Neural-network predictions for possibly hypothetical materials:

We ran ML-r2SCAN meta-GGA on CuHgAl₄(100) (P4/mmm, #123) and found that its specific surface energy is 1.0 J/m².

When CaTi₄Sn₃O₁₂ (R-3, #148) is calculated with ML-r2SCAN meta-GGA, the electron effective mass is 3 m_e.

When LaMn₄P(100) (I4/mmm, #139) is calculated with ML-r2SCAN meta-GGA, the work function φ is 3.5 eV.

When a-Sr₀.₆P₀.₄O₁.₂/GaN is calculated with ML-r2SCAN with hybrid band edges (remark: a learned potential made the glass; this method failed a lab check), the electron injection barrier is 2.5 eV.

When an AlAs/In₀.₀₆₂₅Al₀.₄₃₇₅Ga₀.₅P₀.₇₅Sb₀.₂₅ heterostructure, strained to Si (001) is calculated with ML-HSE06 + SOC (remark: this method failed a lab check), the valence band discontinuity ΔEv (positive if higher in AlAs) is -0.5 eV.

When Pb migration by the vacancy mechanism in PbSe (Fm-3m) (charge: 2, path: the easiest) is calculated with ML-r2SCAN+rVV10 on a learned potential's paths, the Em is 1.6 eV.

We ran ML-HSE06 hybrid DFT on La₂Sc₄Cu₄NO₁₃ (P-1, #2) and found that its ε∞ is 5.2.

When the Cu(100)/1L-SnO junction is calculated with ML-r2SCAN+rVV10 with HSE06 band edges (remark: this method failed a lab check), the Schottky barrier height for electrons is 1.6 eV.

When C2/m Pt3Si(110) on F-43m GaAs(110) is calculated with ML-r2SCAN+rVV10 with HSE06 band edges (remark: this method failed a lab check), the Schottky barrier height for electrons is 0.7 eV.

We ran ML-r2SCAN meta-GGA on Ir and Pd on each other's sites in Mg8Ir3Pd9Pt4 (Immm) (charge: 0) and found that its energy cost of swapping two nearby atoms is -0.1 eV.

We ran ML-r2SCAN+rVV10 with HSE06 band edges on the Ir(111)/wurtzite-type GaN(11−20) interface and found that its Schottky barrier height for electrons is 1.5 eV.

When a hydrogen interstitial defect (Hᵢ) in AgSnO(AsO₄) (C2/c, #15) is calculated with ML-r2SCAN with HSE06 band edges (remark: further charges may be stable), the (+/0) thermodynamic transition level above the valence band edge is 2.3 eV.